Estimates for ideal, clean interfaces

Formula & Theory & Remark & W$_{sep}$ [J/m^2] \\
\hline
Ir (111)/Si-ended Mo$_{5}$Si$_{3}$ (110) & ML-r2SCAN+rVV10 & this method has passed no lab check, and failed one on pairs that react & 4.28 \\
tetragonal NbAs (001) covered by trigonal Ti$_{3}$O (0001) & ML-r2SCAN+rVV10 & - & 4.71 \\
hexagonal Sm (0001) covered by bcc Ta (111) & ML-r2SCAN+rVV10 & - & 3.18 \\
trigonal SrMg$_{2}$N$_{2}$ (0001) covered by orthorhombic ScSi (010) & ML-r2SCAN+rVV10 & this method failed a lab check: work of separation & 1.26 \\
ferroelectric orthorhombic ZrO$_{2}$ (110) covered by hexagonal Ti (10-11) & ML-r2SCAN+rVV10 & this method failed a lab check: work of separation & 3.17 \\
L10 NbIr (101) covered by tetragonal CuAu (001) & ML-r2SCAN+rVV10 & - & 3.81 \\
R-3m As(0001) on P-3m1 Ti2O(0001) & ML-r2SCAN+rVV10 & - & 2.67 \\
tetragonal Nb$_{4}$O$_{5}$ (201) covered by rhombohedral Pt$_{2}$Te$_{3}$ (0001) & ML-r2SCAN+rVV10 & - & 1.11 \\
cubic SrSe (100) covered by tetragonal Cu$_{2}$CdSnS$_{4}$ (001) & ML-r2SCAN+rVV10 & - & 0.49 \\
Pm-3m Pd3Sn(100) on Cmce Ga(111) & ML-r2SCAN+rVV10 & - & 3.58 \\
R32 Ni3Se2(10-11) on Pm-3m ThRh3(111) & ML-r2SCAN+rVV10 & - & 2.24 \\
bcc W (111) covered by fluorite-type PtIn$_{2}$ (111) & ML-r2SCAN+rVV10 & - & 3.94 \\
tetragonal Na$_{2}$HgO$_{2}$ (110) covered by δ-NbN (100) & ML-r2SCAN+rVV10 & this method failed a lab check: work of separation & 2.04 \\
Pt$_{3}$Sn (111)/TaN-ended Ta$_{2}$N (−12−11) & ML-r2SCAN+rVV10 & this method has passed no lab check, and failed one on pairs that react & 3.87 \\
tetragonal TiAl (101) covered by α-Pt$_{2}$Si (101) & ML-r2SCAN+rVV10 & - & 3.41 \\
cubic TlBr (100) covered by tetragonal SrGa$_{4}$ (112) & ML-r2SCAN+rVV10 & this method failed a lab check: work of separation & 0.36 \\
hexagonal AlN (11-20) covered by monoclinic Pd$_{5}$B$_{2}$ (100) & ML-r2SCAN+rVV10 & this method failed a lab check: work of separation & 2.25 \\
tetragonal ZrO$_{2}$ (100) covered by α-V$_{2}$C (110) & ML-r2SCAN+rVV10 & this method failed a lab check: work of separation & 3.35 \\
tetragonal ZnGeAs$_{2}$ (110) covered by rhombohedral LiPb (10-11) & ML-r2SCAN+rVV10 & this method failed a lab check: work of separation & 1.2 \\
orthorhombic BaTiO$_{3}$ (100) covered by hexagonal PtSb (10-10) & ML-r2SCAN+rVV10 & this method failed a lab check: work of separation & 0.65 \\
CuZn (110)/LaAlO$_{3}$ (10−10) & ML-r2SCAN+rVV10 & this method failed a lab check: a work of adhesion's change between two substrates & 0.82 \\
orthorhombic Hf$_{3}$AlN (010) covered by bcc Nb (110) & ML-r2SCAN+rVV10 & - & 3.99 \\
Pbam Ti9Se2(010) on P2/c InTaO4(11-1) & ML-r2SCAN+rVV10 & this method failed a lab check: work of separation & 2.17 \\
Ce (111)/B-ended HfB$_{2}$ (0001) & ML-r2SCAN+rVV10 & this method has passed no lab check, and failed one on pairs that react & 5.69 \\
tetragonal CdGeAs$_{2}$ (110) covered by L12 ThRh$_{3}$ (110) & ML-r2SCAN+rVV10 & this method failed a lab check: work of separation & 3.33 \\
rhombohedral Sr$_{2}$NBr (10-14) covered by orthorhombic TiSi (001) & ML-r2SCAN+rVV10 & this method failed a lab check: work of separation & 1 \\
cubic ZnS (100) covered by cubic NaCl (100) & ML-r2SCAN+rVV10 & - & 0.5 \\
Fd-3m LuRh2(100) on Cmmm Nb5B6(010) & ML-r2SCAN+rVV10 & - & 4.84 \\
CaFe2O4-type SrIn$_{2}$O$_{4}$ (101) covered by monoclinic TaS$_{3}$ (10-1) & ML-r2SCAN+rVV10 & this method failed a lab check: work of separation & 0.42 \\
β-Mo$_{2}$N (001) covered by rutile IrO$_{2}$ (100) & ML-r2SCAN+rVV10 & - & 4.06 \\
tetragonal FeNi (101) covered by tetragonal Ta$_{2}$Si (211) & ML-r2SCAN+rVV10 & - & 4.23 \\
K2PtCl6(111) deposited on Li2S(111) & ML-r2SCAN+rVV10 & - & 0.51 \\